These calculated values have been blurred a little, so none is exact

crystal  symmetry  case  theory  remark  result
monoclinic zirconium(IV) oxide  P2_1/c, monoclinic  yttrium–yttrium defect pair (Y_Zr–Y_Zr)  approximate HSE06  -  ε(2-/0) − Ev 0.88 eV
HfZrO4  Pc  Zr vacancy, an ordered alloy  approximate HSE06  the host may rearrange around v_Zr(-1); v_Zr can rearrange into a lower defect  ε(2-/-) − Ev 1.84 eV
tetragonal hafnium(IV) silicate  I4_1/amd, tetragonal  yttrium–hydrogen defect pair (Y_Hf–H_i)  approximate HSE06  -  ε(0/+) − Ev 0.57 eV
zinc monoxide  -  indium–tin defect pair (In_Zn–Sn_Zn)  approximate HSE06  -  ε(2+/3+) − Ev 1.91 eV
β-gallium sesquioxide  -  iron–zinc defect pair (Fe_Ga–Zn_Ga)  approximate HSE06  -  ε(+/2+) − Ev 0.24 eV
diamond (carbon)  -  magnesium–carbon defect pair (Mg_C–C_i)  approximate HSE06  Mg_C–C_i(+2) has rearranged away from the named sites; Mg_C–C_i(+1) has rearranged away from the named sites  ε(+/2+) − Ev 2.34 eV
A-lanthanum sesquioxide  -  fluorine–silicon defect pair (F_O–Si_La)  approximate HSE06  some electrons of F_O–Si_La(-5) may be the host's own; F_O–Si_La(-5) may not be converged; the host may rearrange around F_O–Si_La(-5)  ε(5-/0) − Ev 4.51 eV
4H-SiC  P63mc  B on C's site next to Be on Si's site  approximate HSE06  B_C–Be_Si(+3) can rearrange into a lower defect; B_C–Be_Si(+2) can rearrange into a lower defect; B_C–Be_Si(+2) has rearranged away from the named sites; B_C–Be_Si can rearrange into a lower defect  ε(2+/3+) − Ev -0.06 eV